Learned estimates of DFT results for materials that may not exist

Crystal; Space group; System; Theory; Remark; Transition level above valence band (0/-1) [eV]
Bi2 Ca1 O4; C2/c, no. 15; vanadium dopant on a Bi site; ML-DD-RSH-CAM; further charges may be stable; 3.41
In1 Mg3 N3; P-31m, no. 162; C dopant on a N site; ML-r2SCAN with HSE06 band edges; further charges may be stable; 1.06